Surrogate-model predictions

Crystal, Symmetry, Case, Theory, Result
baddeleyite (zirconium dioxide), -, F–In complex (F_i–In_Zr), estimated HSE06, "binding energy (In_Zr⁰ + F_i⁰ → (In_Zr-F_i)⁰, positive means attraction) 1.46 eV"
α-quartz germania, P3_121, S–N complex (SO–NO), estimated HSE06, "binding energy (neutral defects, positive means attraction) 0.39 eV"